| Crystal | Symmetry | System | Method | Remark | Result |
|---|---|---|---|---|---|
| RbAg₂PO₄ | I-42m | - | ML-r2SCAN meta-GGA | - | hole mass 1.3 m_e |
| (21-30) EuAl₁₂O₁₉ surface | P6₃mc | - | ML-r2SCAN meta-GGA | - | ionization potential 2.9 eV |
| (010) Sc₃Ge surface | C2/c | - | an ML model of the study of adsorption in HSE06+D4 (starting from r2SCAN's structures) | - | adsorption energy of O by HSE06+D4 -3.9 eV |
| PbHfO3/PbHf0.25Ti0.75O3 on SrHfO3(001) | - | - | an ML model of a dielectric-dependent hybrid with spin–orbit coupling | this method failed a lab check | electron barrier from the first layer into the second -0.9 eV |
| F-43m CdSe(110) covered by I4/mmm CsAuCl₃(100) | - | - | ML-r2SCAN+rVV10 with HSE06 band edges | - | valence offset (film less substrate) -0.4 eV |
| K₃InMg₂O₆ | C2/m | - | ML-r2SCAN meta-GGA | - | electronic permittivity 3.3 |
| trimagnesium dibismuthide (Mg₃Bi₂) | R-3 | - | ML-HSE06 hybrid DFT | - | predicted band gap 0.5 eV |
| elemental phosphorus (P) | Cmce | substitutional sulfur | ML-HSE06 hybrid DFT | further charges may be stable | transition level above valence band (0/-1) 0.3 eV |